Rough figures, taken from calculations and perturbed at random.

Evaluating the binding energy of the complex (neutral pair from neutral constituents, positive = bound) for F on O's site next to Ti on Hf's site in monoclinic HfO2 (P21/c) with approximate hybrid DFT (HSE06) gives about 2.8 eV.
Note that the approximate hybrid DFT (HSE06) binding energy of the complex (neutral pair from neutral constituents, positive = bound) for Hf-site Zr complexed with the O self-interstitial (Zr_Hf–Oᵢ) in monoclinic hafnium(IV) oxide (No. 14) is 0.2 eV.
Density functional theory with approximate hybrid DFT (HSE06) puts the binding energy of the complex (neutral pair from neutral constituents, positive = bound) for O-site F complexed with O-site N (F_O–N_O) in tetragonal germanium(IV) oxide at about 2.0 eV.
The predicted binding energy of the complex (neutral pair from neutral constituents, positive = bound) for Al-site Ga complexed with Al-site Zr (Ga_Al–Zr_Al) in AlN (aluminium nitride), using approximate hybrid DFT (HSE06), is about -0.21 eV.
When La on Zr's site next to N on O's site in monoclinic ZrO2 (P21/c) is treated with approximate hybrid DFT (HSE06), the binding energy of the complex (neutral pair from neutral constituents, positive = bound) is 2.20 eV.
If you need the binding energy of the complex (neutral pair from neutral constituents, positive = bound) for In-site Mg complexed with F at an interstitial site (Mg_In–Fᵢ) in c-diindium trioxide (remark: Mg_In–F_i(0) can rearrange into a lower defect; Mg_In–F_i can rearrange into a lower defect; F_i can rearrange into a lower defect), approximate hybrid DFT (HSE06) gives about -0.04 eV.
Using approximate hybrid DFT (HSE06), we find that the binding energy of the complex (neutral pair from neutral constituents, positive = bound) for S-site N complexed with S-site P (N_S–P_S) in molybdenite (moly disulfide) (No. 194) is about 0.84 eV.
